Machine-learning estimates, not calculations

1. Pm-3m LuMg(110) on P-6m2 WC(11-20): ML-estimated r2SCAN+rVV10 ideal work of separation (W_sep) 4.15 J m-2
2. Pm-3n Nb3Au(110) on R-3m KLaO2(10-14): ML-estimated r2SCAN+rVV10 (remark: this method failed a lab check: work of separation) ideal work of separation (W_sep) 1.39 J m-2
3. Ba2BiSbO6(10-14) on a BiInO3(010) substrate: ML-estimated r2SCAN+rVV10 ideal work of separation (W_sep) 1.54 J m-2
4. TiTc(100) on an In(110) substrate: ML-estimated r2SCAN+rVV10 ideal work of separation (W_sep) 3.31 J m-2
5. Zn(10-10) on an YSi(010) substrate: ML-estimated r2SCAN+rVV10 ideal work of separation (W_sep) 1.94 J m-2
6. RhSi(100) on a WP2(010) substrate: ML-estimated r2SCAN+rVV10 ideal work of separation (W_sep) 1.78 J m-2
7. P63/mmc Be(10-10) on P-62m Pd2Si(10-10): ML-estimated r2SCAN+rVV10 ideal work of separation (W_sep) 3.79 J m-2
8. P3221 CaIr2P2(10-10) on Fm-3m Na2Se(110): ML-estimated r2SCAN+rVV10 ideal work of separation (W_sep) 0.94 J m-2
9. MgCu2(110) on an InP(110) substrate: ML-estimated r2SCAN+rVV10 (remark: this method failed a lab check: work of separation) ideal work of separation (W_sep) 1.97 J m-2
10. TmIn3(111) on a Pt(111) substrate: ML-estimated r2SCAN+rVV10 ideal work of separation (W_sep) 3.67 J m-2
11. P-6m2 NbN(10-10) on Pa-3 PtAs2(100): ML-estimated r2SCAN+rVV10 (remark: this method failed a lab check: work of separation) ideal work of separation (W_sep) 1.64 J m-2
12. MgB2(0001) on a TaAs(101) substrate: ML-estimated r2SCAN+rVV10 ideal work of separation (W_sep) 3.69 J m-2